Ba3As2S7 [C2/c, no. 15], P_S; ML-r²SCAN+rVV10 with HSE06 band edges (remark: further charges may be stable); trap level E_t − E_v (0/+1) 1.15 eV
HgTe [P6422, no. 181], Te_Hg; ML-DD-RSH-CAM (remark: further charges may be stable); trap level E_t − E_v (−1/0) 0.81 eV
NbRh3–InGaAs2(001) interface; ML-r²SCAN with HSE06 band edges (remark: this method failed a lab check); Φ_Bn 0.02 eV
In(101) on IrSi(011) (MnP structure); ML-r²SCAN+rVV10 (remark: this method failed a lab check); interfacial work of separation 1.87 J m-2
HfO2 with a largely disordered RuLa metal gate, with 4.5 O/nm² at the interface; ML-DFT (r2SCAN) (remark: a learned potential made the glass; this method failed a lab check); gate electrode EWF 3.39 eV
(100) Ca5Ge4 surface [Cmce, no. 64]; an ML model of the study of adsorption in HSE06+D4 (starting from r²SCAN's structures); ΔE_ads of O (HSE06-D4) -2.05 eV
Au2Ga–Ga2AsP(001) interface; ML-DFT (r2SCAN); interfacial energy σ 0.54 J m-2
ZrPd15In4 [P4/mmm]; ML-DFT (r2SCAN); modulus of elasticity in shear 51 GPa